Approximate values from a learned model for known or invented materials:

ML-r2SCAN meta-GGA gives Y2Ru2Si [C2/c] a lightness in the CIE L*a*b* color space of 78.
ML-r2SCAN meta-GGA gives InZr2Zn [I4/mmm] a lightness in the CIE L*a*b* color space of 73.
ML-r2SCAN meta-GGA predicts that Zn4Ag4Ho [P42/nmc] has a lightness in the CIE L*a*b* color space of 87.
ML-r2SCAN meta-GGA predicts that Zr2Sn2Yb [I4/mmm] has a lightness in the CIE L*a*b* color space of 74.
ML-r2SCAN meta-GGA predicts that Sn5Cu5Ga3Al2Mg5 [P2/m] has a lightness in the CIE L*a*b* color space of 87.
ML-r2SCAN meta-GGA gives PdRuZn [Cmc21] a lightness in the CIE L*a*b* color space of 84.
ML-r2SCAN meta-GGA predicts that Ga5Pd2Ni [Immm] has a lightness in the CIE L*a*b* color space of 81.
ML-r2SCAN meta-GGA predicts that Rh7Er4Sb6 [Im-3m] has a lightness in the CIE L*a*b* color space of 76.
ML-r2SCAN meta-GGA gives GaTaAl [P4/nmm] a lightness in the CIE L*a*b* color space of 76.
ML-r²SCAN+rVV10 gives ErSbTe [P4/nmm] a lightness in the CIE L*a*b* color space of 63.
ML-r2SCAN meta-GGA predicts that NiCo7Al8P4 [R3m] has a lightness in the CIE L*a*b* color space of 71.
ML-r2SCAN meta-GGA gives ScCo2RuB [Pmn21] a lightness in the CIE L*a*b* color space of 79.
ML-r2SCAN meta-GGA gives In9TiCa2 [P4/mmm] a lightness in the CIE L*a*b* color space of 89.
ML-r2SCAN meta-GGA predicts that SrPd4CuZn2 [R-3m] has a lightness in the CIE L*a*b* color space of 80.
ML-r2SCAN meta-GGA gives Ga2Nb2GeSi [P3m1] a lightness in the CIE L*a*b* color space of 76.
ML-r2SCAN meta-GGA gives Mn7Nb9SiRu3 [P4/mmm] a lightness in the CIE L*a*b* color space of 82.